Estimates, from a fitted model

# ML-estimated energy gap [eV]; ML-estimated volume per atom [Å^3]; ML-estimated bulk modulus [GPa]; ML-estimated Debye temperature [K]
InCa₃IO₄ = 3.89 17.77 68 322
In4Te3Pb = 0.31 29.9 37 148
PbHfSe₃ = 0.91 26.3 34 169
GaHg₂CuTe₄ = 0.40 29.9 44 169
Li₂HC₃N₃O₃ = 5.40 10.56 21 363
Cu1.71Ag0.29ZnSnS4 = 1.49 20.4 69 296
K₂Zn₀.₆Cd₀.₄Te₂ = 2.68 36.1 19 155
CsScS₂O₆ = 5.46 16.54 31 301